Estimates, from a fitted model

# ML-estimated a lattice parameter [Å]; ML-estimated atomic volume [Å³]; ML-estimated indentation hardness [GPa]
P3 La6FeGe2Se14 | 11.06 26.0 3.07
R-3c AlScBa3O6 | 9.31 15.77 7.7
I4/mmm Pb2BaO2F2 | 4.504 19.67 2.38
P321 InPdLiF6 | 5.433 12.46 3.21
P42/mnm Cs2BaAs2 | 9.68 40.0 1.35
P-3m1 AgCrTiSe4 | 6.234 21.0 2.06
Pm-3m Ce0.83Pr0.17Nb6 | 4.782 20.0 2.43
P-6c2 KMnV3O9 | 7.29 14.99 4.90
P-62m PdCrAs | 6.66 15.21 4.09
P-3m1 TeAs0.95P0.05 | 4.158 26.9 0.89
P63/m FeH3O3 | 7.11 8.27 3.86
P42nm PrTeRuO6 | 5.338 13.36 8.3
P6222 Mo0.2Fe0.2Ta0.2Ti0.2W0.192Hf0.008Si2 | 4.727 13.55 12.1
F-43m Gd4.21CoIn0.79 | 11.59 27.2 2.31
F-43m Pd3Re4As6 | 7.37 15.97 7.8
P4/mmm Fe0.93Zr0.07Pt | 3.196 14.06 4.04
P63/mcm V2.532Hf2.532Si2.464Al0.472 | 5.882 15.92 10.9
P63 InMnLa3O7 | 9.23 14.87 6.5
cubic Rh2NiO4 | 8.50 10.83 9.4
P63/m Tl3WCl3O6 | 8.89 18.29 1.52
Pm-3m Al0.673Sn0.043Ni0.9894Cu0.2946 | 3.569 12.05 3.79
Fm-3m Cs2SCl6 | 10.41 29.6 0.91
I4/mcm NiV5Sb2 | 7.38 15.46 6.3
R3c K0.8Na0.2NbO3 | 6.163 13.07 6.2
I-43m Yb3Ir4Si4 | 8.08 17.01 8.7
I-4m2 Ge3N | 5.816 17.34 7.6
R-3 Na2PbH6O6 | 6.115 9.85 1.30
P4/nmm ZnYAsS | 4.087 21.9 3.96
I4/mmm Ba0.25Zn0.75Ni2As2 | 4.271 16.06 4.45
Pm-3m ZnNd3 | 4.356 28.9 0.88
P63/mmc SnTi4 | 5.346 17.73 4.97
Im-3m Mo0.86Hf0.14 | 4.507 16.16 4.31